These calculated values have been blurred a little, so none is exact

With approximate HSE06, we obtain for F on S's site next to N on S's site in 2H-MoS2 in P63/mmc a (0/−) charge transition level above the VBM of 1.14 eV.
Calculations on interstitial H in 4H-SiC in P63mc with approximate HSE06 yield a (+/−) charge transition level below the CBM of 1.71 eV.
With approximate HSE06, we obtain for C on Al's site next to La on Al's site in α-Al2O3 in R-3c a binding energy Eb (neutral defects, energy cost of separating the pair) of 0.79 eV.
With approximate HSE06, we obtain for a pair made of a Ba dopant on a Hf site and a N dopant on an O site (Ba_Hf–N_O) in monoclinic HfO2 in P2_1/c (remark: Ba_Hf–N_O(0) has rearranged away from the named sites; the host may rearrange around Ba_Hf–N_O(0); the host may rearrange around Ba_Hf(0)) a binding energy Eb (neutral defects, energy cost of separating the pair) of 2.09 eV.